Source of all values: a machine-learned model estimating the named method's output, not calculations or measurements. Some random noise has been added.

With the ML-predicted r2SCAN functional, the solute segregation energy (energy with the dopant at its preferred interface site less that with it in the semiconductor) for the Ta interstitial at the interface between HfMo2 and SiGe(001) (remark: an idealized interface) works out to about -3.19 eV.
If ML-predicted r2SCAN is used for substitutional As on the Si site sitting between the NiP (relaxed from COD 1537574) film and the Si(110) surface (remark: an idealized interface), the resulting segregation energy per dopant atom is -0.7 eV.
Result for the Sb/Si(001) heterointerface hosting the Ru interstitial (remark: an idealized interface), ML-predicted r2SCAN level, segregation energy (minimum dopant energy over interface sites minus its energy within the semiconductor): -0.7 eV.
The value we adopt for the ML-predicted r2SCAN segregation energy (minimum dopant energy over interface sites minus its energy within the semiconductor) of the ZrC/Si(110) heterointerface hosting As occupying one Si site (remark: an idealized interface) is -1.5 eV.
Entry for W on Si(111) with Mo at an interstitial site at the interface (remark: an idealized interface): ML-predicted r2SCAN best-site segregation energy = -2.56 eV.
Note on the Ta2AlC/Si(001) interface with the O interstitial (remark: an idealized interface): bulk-to-interface segregation energy with ML-predicted r2SCAN is about -0.5 eV.
The ML-predicted r2SCAN dopant segregation energy (positive if the dopant prefers the semiconductor interior to every interface site) for one H atom in an interstitial position placed at the ScSi-on-Ge(001) interface (remark: an idealized interface) is -2.13 eV.
What does ML-predicted r2SCAN give for the energy of segregation (dopant at the optimal interface site minus dopant in the semiconductor) of one Pd atom in an interstitial position where amorphous Sn0.6Zn0.4O1.6 meets Si(001) (remark: an idealized interface; a learned potential made the glass)? -0.7 eV.
